Wherever a method is named below, the value is a machine-learned estimate of what it would give, not a calculation or measurement. Some random noise has been added.

With the ML-estimated r2SCAN functional, the relaxed interfacial work of separation for Ru(0001) on B-ended aluminium diboride-type VB2(0001) with C at an areal density of 5.6 nm^-2 between them (remark: not checked against measurements) works out to about 2.8 J/m2.
What does ML-estimated r2SCAN+rVV10 give for the relaxed adhesion energy (work per area to split the interface, minimized over which surface keeps the impurity) of a film of Pt(111) on B-ended rhenium diboride-type ReB2(0001) with S at an areal density of 13.8 nm^-2 at the interface (remark: this method has passed no lab check, and failed one on pairs that react)? 1.20 J/m2.
If ML-estimated r2SCAN+rVV10 is used for Ag(111) bonded to Ta-ended aluminium diboride-type TaB2(0001) with B impurities at 6.9e14 cm⁻² in between (remark: this method has passed no lab check, and failed one on pairs that react), the resulting relaxed separation work is 3.68 J/m².
The ML-estimated r2SCAN+rVV10 result for the work of separation (relaxed, with the impurity staying on whichever surface gives the lower energy) of the Sn(100)-on-W5Si3-type Mo5Si3(101) interface carrying B at a coverage of 0.92 ML (remark: this method has passed no lab check, and failed one on pairs that react) is 1.4 J/m².
Method: ML-estimated r2SCAN; property: work of separation (relaxed separated slabs minus the joined interface, per unit area, with the impurity on its preferred side); structure: the Ni(111)-on-Ga2O3(0001) (corundum structure) interface carrying a sheet density of 1.2e15 O atoms per cm² (remark: not checked against measurements); value: 1.0 J/m².
Using ML-estimated r2SCAN+rVV10, we find that the separation energy per unit area (after relaxation, impurity kept on the side that minimizes the energy) for quartz-type SiO2(0001) covered first with F at a coverage of 0.60 ML and then with Rh(001) (remark: this method failed a lab check: a work of adhesion's change between two substrates) is 0.4 J/m2.
The ML-estimated r2SCAN+rVV10 prediction for the interfacial work of separation of Tl(0001) on TiC(001) (rock salt structure) with 7.4e14 N atoms per square centimetre between them (remark: this method has passed no lab check, and failed one on pairs that react) is 0.9 J/m2.
The ML-estimated r2SCAN+rVV10 interfacial work of separation (both surfaces relaxed, impurity retained by the one that binds it more strongly) for a layer of W(110) on a substrate of B-ended aluminium diboride-type HfB2(0001) with 3/4 ML of C sandwiched between them (remark: this method has passed no lab check, and failed one on pairs that react) is 3.33 J/m².
In this work, the interfacial work of separation for the interface between Cd(0001) and B-ended Ta2B(001) (CuAl2 structure) containing N at 10.0 atoms per nm² (remark: this method has passed no lab check, and failed one on pairs that react) at the ML-estimated r2SCAN+rVV10 level is 0.9 J/m².
We consider Ag(111) bonded to Ta2O5(100) (B-type pentoxide structure) with 12.2 S atoms per square nanometre in between (remark: not checked against measurements), for which the ML-estimated r2SCAN relaxed separation work (lower of the values for leaving the impurity on the film or on the substrate) is 0.1 J/m2.
